compound & space group & case & functional & total energy change on exchanging the positions of two nearby atoms [eV] \\
\hline
LaPd2Pb & #51 & La–Pb antisite pair, charge: 0 & ML-r²SCAN & 0.75 \\
NdTm3S6 & #11 & S–Tm antisite pair, charge: 0 & ML-r2SCAN+rVV10 & 6.42 \\
SmCoGe & #62 & Co–Ge antisite pair, charge: 0 & ML-r²SCAN & 1.84 \\
SrIrPb2 & #63 & Ir–Pb antisite pair, charge: 0 & ML-r²SCAN & 1.87 \\
NSb & #225 & N–Sb antisite pair, charge: 0 & ML-r2SCAN+rVV10 & 3.90 \\
GeScHgTl & F-43m & Hg and Tl on each other's sites, charge: 0 & ML-r²SCAN & -0.15 \\
Ni4Ge3Si & #11 & Ge–Si antisite pair, charge: 0 & ML-r²SCAN & 0.02 \\
Ir3Al4 & Ia-3d & Al and Ir on each other's sites, charge: 0 & ML-r²SCAN & 2.49 \\
GdGaO3 & Pnma & Gd and Ga on each other's sites, charge: 0 & ML-r2SCAN+U & 3.02 \\
Tb3Al2SbPb & #5 & Al–Tb antisite pair, charge: 0 & ML-r²SCAN & 2.71 \\
Ga4CO4 & #36 & C–O antisite pair, charge: 0 & ML-r²SCAN & 3.80 \\
Be2PN3 & #36 & N–P antisite pair, charge: 0 & ML-r²SCAN & 10.25 \\
Y3NiSb2SeS7 & #35 & Ni–Sb antisite pair, charge: 0 & ML-r2SCAN+rVV10 & 1.42 \\
ScTi3Zn3Ga5N12 & #2 & Sc–Ga antisite pair, charge: 0 & ML-r²SCAN & 0.21 \\
Zr2Ga & #2 & Ga–Zr antisite pair, charge: 0 & ML-r²SCAN & 1.91 \\
Mn7ZnO8 & #123 & Mn–Zn antisite pair, charge: 0 & ML-r2SCAN+U & 0.35 \\
Mg4Te3O & P-43m & Te and Mg on each other's sites, charge: 0 & ML-r2SCAN+rVV10 & 4.98 \\
NbNiP & #62 & Ni–Nb antisite pair, charge: 0 & ML-r²SCAN & 3.02 \\
CaHf4N6 & C2/m & Ca and Hf on each other's sites, charge: 0 & ML-r²SCAN & 1.40 \\
Ag2HgSiS4 & #121 & Ag–Hg antisite pair, charge: 0 & ML-r²SCAN & 0.16 \\
Ga2SiS5 & #122 & Ga–S antisite pair, charge: 0 & ML-r2SCAN+rVV10 & 4.49 \\
Ba3PtGa & #11 & Ga–Pt antisite pair, charge: 0 & ML-r²SCAN & 0.57 \\
CaWO4 & P-1 & Ca and W on each other's sites, charge: 0 & ML-r²SCAN & 5.17 \\
BiZrS2 & #166 & Zr–Bi antisite pair, charge: 0 & ML-r²SCAN & 2.86 \\
HfNb3P2 & #107 & Hf–Nb antisite pair, charge: 0 & ML-r²SCAN & -0.03 \\
YPTe & #62 & P–Te antisite pair, charge: 0 & ML-r2SCAN+rVV10 & 1.23 \\
Ba12La3AlIn15Pd7 & #99 & La–In antisite pair, charge: 0 & ML-r²SCAN & 0.88 \\
Fe3Rh3Pt2 & #47 & Pt–Rh antisite pair, charge: 0 & ML-r²SCAN & -0.04 \\
Ac4Ti3O12 & #148 & Ac–Ti antisite pair, charge: 0 & ML-r²SCAN & 3.99 \\
VCuB3 & P212121 & Cu and V on each other's sites, charge: 0 & ML-r²SCAN & 1.87 \\
FeTc7 & P-6m2 & Fe and Tc on each other's sites, charge: 0 & ML-r²SCAN & -0.13 \\
La3YGa3FeO12 & #12 & Ga–La antisite pair, charge: 0 & ML-r²SCAN & 3.43 \\